A fitted model's guesses for materials that may not exist:

Formula & Space group & Case & Theory & Median speed of heat-carrying phonons [km/s] \\
\hline
SrZr$_{2}$O$_{5}$ & C2/m, monoclinic & at 300 K & ML-DFT (r2SCAN) & 2.54 \\